Surrogate-model predictions

Pnma MoO3(100) on F-43m CdTe(110) / surrogate r2SCAN+rVV10 / work of separation: 0.19 J/m2
tetragonal Ta2Si (101) covered by cubic YP (100) / surrogate r2SCAN+rVV10 / work of separation: 2.31 J/m2
Pm-3m ScRh3(111) on P63mc ZnO(0001)A / surrogate r2SCAN+rVV10 (remark: this method failed a lab check: work of separation) / work of separation: 2.54 J/m2
orthorhombic Ir3Si4 (100) covered by bct In (101) / surrogate r2SCAN+rVV10 / work of separation: 1.99 J/m2
rhombohedral Pd20Te7 (01-12) covered by trigonal Ag2F (01-11) / surrogate r2SCAN+rVV10 / work of separation: 1.55 J/m2
tetragonal CuGaS2 (101) covered by tetragonal InGaAs2 (112) [zincblende (110)] / surrogate r2SCAN+rVV10 / work of separation: 0.77 J/m2
Pm-3n W(100) on Fm-3m TaC(100) / surrogate r2SCAN+rVV10 / work of separation: 3.93 J/m2
Y(0001) on NaF(001) (rock salt structure) / surrogate r2SCAN+rVV10 (remark: this method failed a lab check: a work of adhesion's change between two substrates) / work of separation: 0.56 J/m2
cubic Nb3Pt (100) covered by cubic ScSe (100) / surrogate r2SCAN+rVV10 / work of separation: 2.17 J/m2
cubic Rb2Se (111) covered by tetragonal Nb5Si3 (101) / surrogate r2SCAN+rVV10 (remark: this method failed a lab check: work of separation) / work of separation: 0.82 J/m2
I4/mmm In(001) on Fm-3m ScN(100) / surrogate r2SCAN+rVV10 (remark: this method failed a lab check: work of separation) / work of separation: 0.93 J/m2
Fd-3m LiGa(110) on P4/mmm CoPt(100) / surrogate r2SCAN+rVV10 / work of separation: 3.34 J/m2
Hf(0001) on Na2O(111) (antifluorite structure) / surrogate r2SCAN+rVV10 (remark: this method failed a lab check: a work of adhesion's change between two substrates) / work of separation: 0.62 J/m2
Fm-3m Ir2P(100) on R-3m Ca2PI(10-14) / surrogate r2SCAN+rVV10 (remark: this method failed a lab check: work of separation) / work of separation: 2.16 J/m2
interface between Sn (100) and FeSi-type CoSi (001) / surrogate r2SCAN+rVV10 (remark: this method has passed no lab check, and failed one on pairs that react) / work of separation: 1.82 J/m2
orthorhombic Nb3B4 (001) covered by hexagonal HfB2 (0001) / surrogate r2SCAN+rVV10 / work of separation: 5.08 J/m2
trigonal SnSe2 (0001) covered by orthorhombic CaZrO3 (100) / surrogate r2SCAN+rVV10 / work of separation: 0.5 J/m2
I41/a SrMoO4(112) on R-3m BaTiF6(10-10) / surrogate r2SCAN+rVV10 / work of separation: 0.57 J/m2
interface between Ni (001) and MnP-type NiSi (011) / surrogate r2SCAN+rVV10 (remark: this method has passed no lab check, and failed one on pairs that react) / work of separation: 4.07 J/m2
P6/mmm ThNi2(0001) on Pnma YFeO3(110) / surrogate r2SCAN+rVV10 (remark: this method failed a lab check: work of separation) / work of separation: 2.77 J/m2
interface between Ti (0001) and MnP-type NiSi (011) / surrogate r2SCAN+rVV10 (remark: this method has passed no lab check, and failed one on pairs that react) / work of separation: 4.4 J/m2
cubic KZnF3 (110) covered by NiAs-type RhTe (10-10) / surrogate r2SCAN+rVV10 (remark: this method failed a lab check: work of separation) / work of separation: 0.39 J/m2
CsCl-type ErMg (100) covered by A15 Nb3Au (100) / surrogate r2SCAN+rVV10 / work of separation: 3.28 J/m2
body-centered tetragonal Pa (101) covered by β-Co (100) / surrogate r2SCAN+rVV10 / work of separation: 5.45 J/m2